A fitted model's guesses for possibly hypothetical materials (not calculations):

ML-r2SCAN, against HSE06's band edges run on iron platinum oxide (Fe2Pt2O7) (space group Fd-3m, no. 227), Ti_Fe finished: energy separation between the deepest defect level and the nearest band edge = 0.85 eV
ML-r2SCAN, against HSE06's band edges run on indium gallium oxide (In3GaO6) (space group Ia-3, no. 206), Al_i finished: energy separation between the deepest defect level and the nearest band edge = 0.53 eV